Values estimated by a neural network for materials that may not exist.

ML-r2SCAN+rVV10 run on GaTeF in Pnnm finished: predicted dE_g/d ln V = 1.6 eV
ML-r2SCAN run on K3Sr2RhO6 in C2/m, monoclinic finished: predicted dE_g/d ln V = 0.5 eV
ML-r2SCAN run on Gd3Zr2AlWO13 in P21/m, monoclinic finished: predicted dE_g/d ln V = -0.1 eV
ML-r2SCAN+rVV10 run on In2SnO4 in P-42m finished: predicted dE_g/d ln V = 1.8 eV
ML-r2SCAN+rVV10 run on SrGa4Te7 in Pmn21, orthorhombic finished: predicted dE_g/d ln V = 2.6 eV
ML-r2SCAN run on Sr32HfGe7N32 in P-1 finished: predicted dE_g/d ln V = -3.6 eV
ML-r2SCAN run on Ag4CuF6 in P4/mnc, tetragonal finished: predicted dE_g/d ln V = 0.9 eV
ML-r2SCAN+rVV10 run on BiSF in P3m1, trigonal finished: predicted dE_g/d ln V = 1.6 eV